Predictions of a model fitted to DFT

When amorphous Al85Lu11Si4 oxide is calculated with ML-r²SCAN+rVV10 (remark: a learned potential made the glass), the formation energy E_f is -3.3 eV/atom.
We ran ML-r²SCAN+rVV10 on amorphous Ag17S52P31 (remark: a learned potential made the glass) and found that its formation energy E_f is -0.1 eV/atom.